Estimated by a model fitted to DFT

CaCu5-type ThIr₅(0001) grown on α-V₃S(101); surrogate r²SCAN+rVV10; ideal work of separation (W_sep): 5.11 J/m²
tetragonal TiAl₃(001) grown on face-centered cubic Th(100); surrogate r²SCAN+rVV10; ideal work of separation (W_sep): 2.58 J/m²